1. FeGeRh$_2$ in Fmmm: ML-r2SCAN ΔH$_f$ -0.34 eV per atom